Output of a DFT surrogate for known or invented materials.

We ran ML-r2SCAN meta-GGA on a neutral S vacancy in TlPHS3 (C2/m) (S-rich) and found that its defect formation energy (no ionic relaxation) is 1.44 eV. We ran ML-r2SCAN+U and HSE06 on Sc₂RuVO₆ (No. 146) and found that its maximum energy harvesting figure of merit is 5.03 GPa. When Rb₂Sc₂Ga₂TeO₁₀ (No. 82) is calculated with ML-r2SCAN meta-GGA, the cohesive energy of the solid is 4.96 eV per atom. When Zr2In9 (P4/mmm) is calculated with ML-r2SCAN meta-GGA, the resistivity–mean free path product (ρλ) is 16.9 ×10⁻¹⁶ Ω m². We ran ML-r2SCAN+U on Ca₂Al₂V₃O₈ (No. 102) and found that its energy of the lowest non-ferromagnetic order relative to the ferromagnetic state is -233 meV per magnetic atom. When Ti₂IrAu₂ (No. 156) is calculated with ML-r2SCAN meta-GGA, the largest spin magnetic moment in an atom-centered sphere is 0.48 μB. We ran ML-r2SCAN meta-GGA on Ca2RuPtO6 (C2/m) and found that its splitting between the top valence band and the next same-spin band is 0.316 eV. When CoCuGa (P63/mmc) is calculated with ML-r2SCAN meta-GGA, the reflectivity at the dip is 43.9 %.